# Learned estimates of DFT results for possibly hypothetical materials

ML-hybrid DFT (HSE06) run on GdAlO3 in Pnma, (001) surface, from the bulk band edges finished: E_vac − E_VBM = 7.5 eV